Approximate values from a learned model (not first-principles results):

We ran ML-r2SCAN on AsSi₃Ta₂ (space group P3₁12, trigonal) and found that its plasma energy is 3.4 eV.

We ran ML-r2SCAN on intermetallic CaAu₉Sn₂ (space group R-3m, rhombohedral) and found that its plasma energy is 4.3 eV.

When Ce8GaSn3 (space group P4/mmm) is calculated with ML-r2SCAN, the plasma energy is 1.8 eV.

When LaMoN₂ (lanthanum molybdenum nitride) (space group P4₃32, cubic) is calculated with ML-r2SCAN, the plasma energy is 1.4 eV.

We ran ML-r2SCAN on Ag3Sb (space group Pm-3n) and found that its plasma energy is 3.2 eV.

We ran ML-r2SCAN on HfRu2Zn (space group Fm-3m) and found that its plasma energy is 5.5 eV.

When CoNiSi₂ (cobalt nickel silicide) (space group P2₁, monoclinic) is calculated with ML-r2SCAN, the plasma energy is 2.2 eV.

We ran ML-r2SCAN on Nb₂PdC (niobium palladium carbide) (space group Pnma, orthorhombic) and found that its plasma energy is 2.8 eV.

We ran ML-r2SCAN on Co₂Ni₃B₂ (cobalt nickel boride) (space group C2/c, monoclinic) and found that its plasma energy is 3.3 eV.

When Al₂Ni₅ZnB₂ (aluminum nickel zinc boride) (space group P4/mbm, tetragonal) is calculated with ML-r2SCAN, the plasma energy is 4.3 eV.

When As₄Bi₄Pd₈YZr₇ (space group I4mm, tetragonal) is calculated with ML-r2SCAN, the plasma energy is 2.7 eV.

When η-carbide CFe₆W₆ is calculated with ML-r2SCAN, the plasma energy is 2.3 eV.

When intermetallic Y₃MnGa₃ (space group C2/m, monoclinic) is calculated with ML-r2SCAN, the plasma energy is 1.7 eV.

When intermetallic LaZn₂Al₅ (space group Immm, orthorhombic) is calculated with ML-r2SCAN, the plasma energy is 5.2 eV.

When Y6ZnIn2 (space group P-62m) is calculated with ML-r2SCAN, the plasma energy is 2.5 eV.

When intermetallic Hf₄Co₃Ru (space group R-3m, rhombohedral) is calculated with ML-r2SCAN, the plasma energy is 3.8 eV.